Task: estimate the ML-DFT-r2SCAN result for an amorphous SiO2–HfO2 dielectric stack incorporating a layer of Mg–Hg–O with cation fractions of 50% Mg and 50% Hg (remark: a learned potential made the glass; this method failed a lab check; the HfO2 is largely crystalline).
Answer: shift in threshold voltage -0.63 V

Task: estimate the ML-r2SCAN+rVV10 with HSE06 band edges result for 1L-GaTe contacted by Ir (111) (remark: this method failed a lab check).
Answer: n-type Schottky barrier height 0.8 eV

Task: estimate the ML-DFT-r2SCAN result for ZrMg (space group Pm-3m).
Answer: intraband plasma frequency 2.4 eV

Task: estimate the ML-r2SCAN+rVV10 result for the rhombohedral RbHoO2 (10-11)/rhombohedral SbI3 (0001) interface (remark: this method failed a lab check).
Answer: work of separation 0.3 J/m^2